Output of a DFT surrogate for real and hypothetical materials (not first-principles results):

1. Be7CdTe8 (C2), neutral point defect V(Te), Te-rich: ML-r2SCAN defect formation energy 3.23 eV
2. K2S4W (Pnma), neutral point defect V(S), S-rich: ML-r2SCAN defect formation energy 3.01 eV
3. TmPt3Cu2 (Pm-3m), neutral Cu vacancy, Cu-rich: ML-r2SCAN defect formation energy 0.86 eV
4. MoPt3 (P63/mmc), neutral point defect V(Mo), Mo-rich: ML-r2SCAN defect formation energy 1.13 eV